Estimated by a model fitted to DFT

## SrCaSn (100) with a Cu (100) overlayer
estimated r2SCAN+rVV10 results
remark: this method failed a lab check: work of separation
work of separation: 1.3 J/m²

## MoN (11-20) with a SrTl (111) overlayer
estimated r2SCAN+rVV10 results
work of separation: 2.3 J/m²

## Ba2PbO4 (112) with a V3Sn (111) overlayer
estimated r2SCAN+rVV10 results
remark: this method failed a lab check: work of separation
work of separation: 3.4 J/m²

## LuRh2 (100) with a Ta (100) overlayer
estimated r2SCAN+rVV10 results
work of separation: 5.1 J/m²

## Im-3m K(100) on Fm-3m PbS(100)
estimated r2SCAN+rVV10 results
remark: this method failed a lab check: work of separation
work of separation: 0.4 J/m²

## Pt5Se4 (001) with an Y2C3 (110) overlayer
estimated r2SCAN+rVV10 results
work of separation: 2.3 J/m²

## CoAl (110) with a TaN (10-10) (P-6m2) overlayer
estimated r2SCAN+rVV10 results
work of separation: 2.5 J/m²

## Im-3m Ra(110) on R-3m CuCrO2(11-20)
estimated r2SCAN+rVV10 results
remark: this method failed a lab check: work of separation
work of separation: 1.8 J/m²

## Ni3Ge (110) with a Pt2Si (101) overlayer
estimated r2SCAN+rVV10 results
work of separation: 4.1 J/m²

## Fd-3m TiW(100) [bcc (100)] on Cmce Ga(001)
estimated r2SCAN+rVV10 results
work of separation: 3.5 J/m²

## YB6 (111) with a SrTl (110) overlayer
estimated r2SCAN+rVV10 results
work of separation: 1.2 J/m²

## LuMg (100) with a NbB2 (0001) overlayer
estimated r2SCAN+rVV10 results
work of separation: 4.6 J/m²

## Ge (110) with a Sn (100) overlayer
estimated r2SCAN+rVV10 results
remark: this method failed a lab check: work of separation
work of separation: 1.3 J/m²

## GaAs (100) with a Ta2C (0001) overlayer
estimated r2SCAN+rVV10 results
remark: this method failed a lab check: work of separation
work of separation: 3.1 J/m²

## K (111) with a RuAl (111) overlayer
estimated r2SCAN+rVV10 results
work of separation: 1.5 J/m²

## Na3Sb (0001) with an AlGaN2 (010) [wurtzite (10-10)] overlayer
estimated r2SCAN+rVV10 results
work of separation: 0.9 J/m²